Calculated results with some random noise added

| crystal | space group | case | method | remark | result |
|---|---|---|---|---|---|
| alpha-quartz SiO2 | P3221 | F on O's site next to F on O's site | approximate HSE06 | - | E$_{b}$ (energy released on pairing) for Fermi level at the valence band maximum -0.77 eV |
| Si | - | Zn-H pair ($\mathrm{Zn_{Si}}$–$\mathrm{H_{i}}$) | approximate HSE06 | at or just beyond a band edge in HSE06 | (+1/0) thermodynamic transition level above the valence band edge 0.16 eV |
| monoclinic HfO$_{2}$ | - | F-vacancy pair (FO–VO) | approximate HSE06 | - | (-1/-2) thermodynamic transition level above the valence band edge 5.96 eV |
| GaN | - | Mg-Mn pair (MgGa–MnGa) | approximate HSE06 | - | E$_{b}$ (energy released on pairing) for $\mathrm{Mg_{Ga}}^{-1}$ + $\mathrm{Mn_{Ga}}^{-1}$ -> ($\mathrm{Mg_{Ga}}$–$\mathrm{Mn_{Ga}}$)$^{-2}$ -0.34 eV |